# Approximate values from a learned model for known or invented materials

Calculations on MgBeS2 in Cm with ML-r2SCAN+rVV10 yield an orientation-averaged linear expansion coefficient α(300 K) of 6.3 ×10⁻⁶ K⁻¹.